Within ML-DFT (r2SCAN), triclinic Cu6SnZn (P-1) is found to have a highest phonon frequency ω_max of 235 1/cm.
Within ML-DFT (r2SCAN), tetragonal B2HoPd2 (I4/mmm) is found to have a highest phonon frequency ω_max of 726 1/cm.
trigonal Ba3S2Te (P-3m1) was studied in ML-r²SCAN+rVV10, where its highest phonon frequency ω_max equals 238 1/cm.
Within ML-DFT (r2SCAN), hexagonal NiRu15 (P63/mmc) is found to have a highest phonon frequency ω_max of 276 1/cm.
cubic Al2OPd (Fm-3m) was studied in ML-DFT (r2SCAN), where its highest phonon frequency ω_max equals 593 1/cm.
monoclinic O19V7Y (P21) was studied in ML-DFT (r2SCAN), where its highest phonon frequency ω_max equals 1107 1/cm.
Within ML-DFT (r2SCAN), orthorhombic SnTi (Cmcm) is found to have a highest phonon frequency ω_max of 269 1/cm.
orthorhombic IrSbZn2 (Cmc21) was studied in ML-DFT (r2SCAN), where its highest phonon frequency ω_max equals 233 1/cm.